Estimates for ideal, clean interfaces

With ML-r2SCAN+rVV10, we obtain for Nb3Te4(10-10) (P63/m) on a CaSb2O6(10-12) (P-31m) substrate (remark: this method failed a lab check: work of separation) an ideal work of separation (W_sep) of 1.73 J/m².
Calculations on Co2FeAl(100) (Fm-3m) on a Cu3TaTe4(100) (P-43m) substrate with ML-r2SCAN+rVV10 (remark: this method failed a lab check: work of separation) yield an ideal work of separation (W_sep) of 2.15 J/m².
With ML-r2SCAN+rVV10, we obtain for F-43m ScNiSb(110) on P63/mmc MoTe2(0001) an ideal work of separation (W_sep) of 0.72 J/m².
Calculations on CuInS2(110) (I-42d) on a PtO2(010) (Pnnm) substrate with ML-r2SCAN+rVV10 yield an ideal work of separation (W_sep) of 1.33 J/m².
With ML-r2SCAN+rVV10, we obtain for CaO2H2(0001) (P-3m1) on a K2PdCl6(111) (Fm-3m) substrate an ideal work of separation (W_sep) of 0.4 J/m².
Calculations on Fm-3m Li2Te(110) on P21/c PrCuS2(001) with ML-r2SCAN+rVV10 yield an ideal work of separation (W_sep) of 0.54 J/m².
With ML-r2SCAN+rVV10, we obtain for Pm-3n Nb3Ge(100) on Cmcm HfGe2(010) an ideal work of separation (W_sep) of 3.8 J/m².
Calculations on Sr(0001) (P63/mmc) on an YOF(0001) (R-3m) substrate with ML-r2SCAN+rVV10 (remark: this method failed a lab check: work of separation) yield an ideal work of separation (W_sep) of 0.46 J/m².